Estimates, from a fitted model

For each compound: ML-estimated refractive index; ML-estimated volume per atom V₀ [Å³]; ML-estimated bandgap [eV]; ML-estimated Young's modulus [gigapascals]
phosphorus pentasulfide is 2.21 25 3.08 21.1
Yb3Bi3W7O30 is 2.12 13.4 3.60 132
Bi4BeS7 is 3.67 24 1.09 52
Fe2CoCl6 is 1.87 22 3.64 33.7
Cs2PdC4N4 is 1.61 23 3.73 17.7
CaCu2Se2O8 is 1.81 13.4 2.75 75
MgClO2 is 1.57 15.2 5.61 52
PbO1.928S0.04 is 2.38 14.1 1.77 104